Rough figures, taken from calculations and perturbed at random

| crystal | space group | system | method | remark | result |
|---|---|---|---|---|---|
| θ-Al2O3 | - | O vacancy directly beside the O monovacancy | approximate HSE06 | v_O–v_O(+4) has rearranged away from the named sites; v_O–v_O(+4) may not be converged | +4/+2 level below the conduction band minimum 3.96 eV |
| α-quartz SiO2 | P3221 | Al_Si-S_O complex | approximate HSE06 | - | fixed-charge binding energy for Al_Si(-1) + S_O(0) → Al_Si–S_O(-1) 0.05 eV |
| diamond | - | P at a site normally held by C as a nearest neighbour of Al on the C sublattice | approximate HSE06 | - | energy lowering upon pairing, Al_C(+1) + P_C(+1) → Al_C–P_C(+2) -0.92 eV |
| monoclinic HfO2 | - | lutetium atom occupying a hafnium site next to an oxygen vacancy | approximate HSE06 | - | binding energy (positive if they attract) (Lu_Hf(-1) + v_O(0) → Lu_Hf–v_O(-1)) 0.1 eV |
| anatase TiO2 | I41/amd | vacancy on the O sublattice with Al occupying one Ti site as its nearest neighbour | approximate HSE06 | - | binding energy evaluated at the conduction band's bottom 0.43 eV |
| zinc-blende GaAs | - | Si on the As site beside Ga replacing an As atom | approximate HSE06 | - | binding energy of the complex formed via Ga_As(+1) + Si_As(-1) + h⁺ → Ga_As–Si_As(+1) 0.63 eV |
| 3C-SiC | - | Cr interstitial [+1], unpaired electrons: 5 | approximate HSE06 | - | migration barrier (in all three dimensions) 2.8 eV |
| β-Ga2O3 | - | O interstitial adjacent to Ge at a site normally held by Ga | approximate HSE06 | - | charge-conserving binding energy for Ge_Ga(+1) + O_i(+1) → Ge_Ga–O_i(+2) -0.9 eV |
| wurtzite ZnO | P63mc | Li on Zn's site next to S on O's site | approximate HSE06 | Li_Zn probably holds its hole too weakly here | complex binding energy for total charge -1 0.48 eV |
| hafnon, HfSiO4 | - | vacancy of O next to a vacancy of O | approximate HSE06 | - | binding energy (positive if they attract) (v_O(-2) + v_O(-1) → v_O–v_O(-3)) 0.49 eV |
| hexagonal GaN | - | C on N's site next to C on N's site | approximate HSE06 | C_N–C_N(+4) may not be converged; the host may rearrange around C_N–C_N(+4); the host may rearrange around C_N(+3) | binding energy at E_F = the valence band's top 2.81 eV |
| monoclinic ZrO2 | - | H_i-H_i complex | approximate HSE06 | - | binding energy (positive if they attract) (Fermi level at the conduction band's bottom) -0.16 eV |
| β-Si3N4 | P63/m | Ti_Si substitutional defect paired with C occupying one Si site at nearest-neighbour distance | approximate HSE06 | - | transition level above valence band (-2/-3) 5.04 eV |
| α-quartz GeO2 | P3121 | Al at a site normally held by Ge directly beside a single F atom replacing O | approximate HSE06 | - | energy lowering upon pairing, Al_Ge(0) + F_O(+1) → Al_Ge–F_O(+1) 0.88 eV |
| YOF | R-3m | migration of interstitial Mn, rhombohedral, charge +3, unpaired electrons: 4 | approximate r2SCAN | r2SCAN's barrier changed by +0.32 eV from the smaller supercell to the larger, so it may not be converged in the cell's size; In r2SCAN a form with the displaced host atom further from the guest, or the host further rearranged, lies up to 0.4 eV below the lowest compact form; In r2SCAN the search met a form with two or more host atoms on other elements' sites, 2.9 eV under the path's top; The r2SCAN search in 96 sites also met a path whose top is at only about 2.0 eV; The lowest form's or the saddle's largest moves, in the smaller cell and then in HSE06, add up to over 0.8 Å, so HSE06's value is less sure | kinetic barrier to long-range diffusion (within the (0 0 1) plane) 2.97 eV |
| 2H-MoS2 | - | C-on-S substitution and one C atom in place of a host S atom side by side | approximate HSE06 | - | 0/-1 level relative to the VBM 0.48 eV |